Approximate values: calculated results with some random noise added.

If you need the conduction band discontinuity ΔE<sub>c</sub> (positive if higher in Ge) for the interface of Ge on Si(001), approximate HSE06 gives 0.40 eV.
The value we adopt for the approximate r²SCAN single-vacancy formation energy of Ta-vacancy-assisted migration of Ta-site Nb in bcc Ta is about 2.6 eV.
When the Ba–Sc complex (Ba<sub>Hf</sub>–Sc<sub>Hf</sub>) in monoclinic HfO<sub>2</sub> (P2<sub>1</sub>/c) (remark: the host may rearrange around Ba_Hf–Sc_Hf(-1); the host may rearrange around Ba_Hf(0)) is treated with approximate PBE0, the E<sub>bind</sub> (Ba<sub>Hf</sub><sup>0</sup> + Sc<sub>Hf</sub><sup>1-</sup> → (Ba<sub>Hf</sub>–Sc<sub>Hf</sub>)<sup>1-</sup>, positive = bound) is 0.8 eV.
The approximate r2SCAN+rVV10 result for the work per unit area to separate the interface into two free surfaces of tetragonal ZrO<sub>2</sub>(100) on orthorhombic MgGeN<sub>2</sub>(010) is 1.26 J m-2.
When a 2-fold supercell of the molybdenum Σ7(123) grain boundary with the atom at the tight site removed is treated with approximate r2SCAN (Ansatz, on a learned potential's structure, grain ang: 14, mesh ang: 32, relaxed ang: 10), the segregation energy normalized by the number of defects is -1.98 eV.
If approximate r²SCAN is used for the Ag<sub>3</sub>Co/amorphous HfO<sub>2</sub> interface (remark: a learned potential made the glass), the resulting unrelaxed work of adhesion is about 0.11 J m-2.
Using approximate HSE06+SOC, we find that the valence band discontinuity ΔE<sub>v</sub> (positive if higher in InP) for an InP/InAsP (P content 31.25%) heterostructure, (001) orientation, at the in-plane lattice constant of InP is -0.2 eV.
The approximate HSE06 result for the energy to transfer the dopant from the GaN interior to the interface of an interstitial fluorine atom at the interface of AlN grown on (0001)-oriented GaN (2D concentration of 2.85×10¹⁴ atoms per cm²) is -0.5 eV.
What does approximate r²SCAN give for the unrelaxed work of adhesion of the crystalline MoSc/amorphous ZrO<sub>2</sub> interface (remark: a learned potential made the glass)? about 3.99 J m-2.
For the Ga–La complex (Ga<sub>Hf</sub>–La<sub>Zr</sub>) in ordered Hf<sub>0.5</sub>Zr<sub>0.5</sub>O<sub>2</sub> (Pc, ordered alloy) (remark: the host may rearrange around Ga_Hf–La_Zr(0)), we find the approximate r²SCAN (2-/0) transition level above the valence band to be 0.71 eV.
Checked the approximate HSE06 (1+/2+) double donor level above the valence band for the Cu–Sn complex (Cu<sub>Zn</sub>–Sn<sub>Zn</sub>) in wurtzite ZnO (P6<sub>3</sub>mc) and got 2.2 eV.
The approximate r2SCAN+rVV10 value of the rigid work of separation for 1L InSe/Al(110) is 0.16 J m-2.
For a system consisting of 1L MoSi<sub>2</sub>N<sub>4</sub>/IrTe<sub>2</sub>, the approximate r2SCAN+rVV10 rigid work of separation is about 0.40 J m-2.
According to approximate r2SCAN+rVV10 with HSE06 band edges, the conduction band discontinuity ΔE<sub>c</sub> (positive if higher in PtTe<sub>2</sub>) for PtTe2 on HfSSe (remark: unreliable, as it has next to no gap) equals 0.63 eV.
The approximate HSE06 functional places the E<sub>seg</sub> (from bulk Si) for Mg substituting for Ge or Si at the Ge/Si(111) heterointerface (2D concentration of 1.95×10¹⁴ atoms per cm²) at about -1.0 eV.
Our approximate HSE06 estimate of the E<sub>m</sub> (3D) for Cl migration by the vacancy mechanism in ZnTe (F-43m, zinc-blende, on Te's site, paired with a vacancy of Te, charge +3) (remark: The guest and the vacancy have formal charges of one sign, so they may repel, and be kept together only by the definition; The lowest form's or the saddle's largest moves, in the smaller cell and then in HSE06, add up to over 0.8 Å, so HSE06's value is less sure) is about 1.71 eV.
Going by approximate r²SCAN, the energy to transfer the dopant from the Al<sub>0.5</sub>Ga<sub>0.5</sub>As interior to the interface for interfacial Be occupying Al or Ga lattice sites in the Al<sub>0.5</sub>Ga<sub>0.5</sub>As/GaAs(001) heterostructure (2D concentration of 1.56×10¹⁴ atoms per cm²) should be -0.19 eV.
